These calculated values have been blurred a little, so none is exact

c-Si, Sb_Si-Se_Si pair | approximate HSE06 | binding energy in the neutral charge state 0.52 eV